Estimates, from a fitted model

ML-estimated bulk modulus [GPa]:
CeZn0.38Ga0.62O3 is 166
Nd1.9Pr0.1Te3 is 57
W2ZrSe8 is 23.4
Mo3Sc2O12 is 26.8
Ti3CdInN (P63/mmc) is 135
Mg0.96Mn0.04Cr2O4 is 193
Co4LaP12 is 150
Pr2S4O15 is 54
Co2BaS9 is 34.7
K1.99Cs0.01O is 33.3
Gd0.4La0.6H1.9 is 68
CaLiF3 is 75
Cr2Sb5Yb is 69
RuN2 is 339
Ru2NaO6 is 92
PN is 59
AlCoV is 168
Ca2Zr (Fd-3m) is 31.0
RhBr2 is 22.7
In0.8Co6.32W0.66V0.22 is 185
TmCl3O12 is 31.7
CoGe2 is 143
Hf2Eu2O7 is 180
Mg3As1.98I0.02 is 52
Ag2ZnAl2Te4S is 46.4
CsVAs2O8 is 34.5
Y4B2Mo2Pb4O19 is 82
Ba2SO4 is 54
In7Se8 is 44.2
Mg0.61Fe1.39SiO4 is 137
Al0.53Ga0.47PO4 is 33.1
Co3RhBa2O7 is 103